Calculated results with some random noise added

{"formula": "InGaZnO4", "sg": "P2/m", "case": "nitrogen replacing an oxygen atom next to interstitial fluorine, an ordered alloy", "xc": "approximate HSE06", "remark": "N_O–F_i(+1) can rearrange into a lower defect; the host may rearrange around N_O–F_i(+1); N_O–F_i can rearrange into a lower defect; the host may rearrange around N_O(+2); F_i can rearrange into a lower defect", "binding energy (positive if they attract) (N_O(+2) + F_i(-1) → N_O–F_i(+1)) [eV]": 2.47}
{"formula": "zinc-blende CdTe", "sg": "F-43m", "case": "As on Te's site next to P on Te's site", "xc": "approximate HSE06", "neutral complex dissociation energy [eV]": 1.12}
{"formula": "2H-MoS2", "case": "complex of Cl at a site normally held by S and one F atom in place of a host S atom at nearest-neighbour separation", "xc": "approximate HSE06", "charge-conserving binding energy for Cl_S(0) + F_S(0) → Cl_S–F_S(0) [eV]": 0.23}
{"formula": "anatase TiO2", "case": "first-neighbour pair formed by Mg substituting for Ti and a single H interstitial", "xc": "approximate HSE06", "remark": "the host may rearrange around Mg_Ti–H_i(+2); the host may rearrange around Mg_Ti(+2)", "binding energy when E_F lies at the host's own trapped hole's level [eV]": 0.16}